Surrogate-model predictions

## Pt2Si3 (10-10) (P6_3/mmc)/AlP (100) (F-43m) junction
surrogate r²SCAN+rVV10 results
remark: this method failed a lab check: work of separation
interfacial work of separation: 2.1 J/m2

## CoSi2 (110) (Fm-3m)/YbIn (111) (Pm-3m) junction
surrogate r²SCAN+rVV10 results
interfacial work of separation: 2.5 J/m2

## YbIn (110) (Pm-3m)/PtSn2 (110) (Fm-3m) junction
surrogate r²SCAN+rVV10 results
interfacial work of separation: 1.9 J/m2

## TiSe (10-10) (P6_3/mmc)/AuZn (110) (Pm-3m) junction
surrogate r²SCAN+rVV10 results
interfacial work of separation: 1 J/m2

## InSiTe3 (0001) (P-31m)/GaN (111)A (F-43m) junction
surrogate r²SCAN+rVV10 results
interfacial work of separation: 1.3 J/m2

## SiSe2 (100) (Ibam)/BaSb2O6 (11-20) (P-31m) junction
surrogate r²SCAN+rVV10 results
interfacial work of separation: 0.2 J/m2

## Cmcm TiSi2(021) on P63/mmc Nb2AlC(0001)
surrogate r²SCAN+rVV10 results
interfacial work of separation: 4.2 J/m2

## TaRuSb (110) (F-43m)/CaBr2 (110) (Pnnm) junction
surrogate r²SCAN+rVV10 results
interfacial work of separation: 0.8 J/m2

## P63/mmc Cr2AlC(10-10) on Pm-3m SrTl(110)
surrogate r²SCAN+rVV10 results
interfacial work of separation: 1.5 J/m2

## PdCu3 (100) (Pm-3m)/LaMg3 (110) (Fm-3m) junction
surrogate r²SCAN+rVV10 results
interfacial work of separation: 3 J/m2

## V3Sn (100) (Pm-3n)/GaGeTe (0001) (R-3m) junction
surrogate r²SCAN+rVV10 results
remark: this method failed a lab check: work of separation
interfacial work of separation: 1.3 J/m2

## NdHg (110) (Pm-3m)/SiO2 (10-10) (P3_221) junction
surrogate r²SCAN+rVV10 results
remark: this method failed a lab check: work of separation
interfacial work of separation: 2.8 J/m2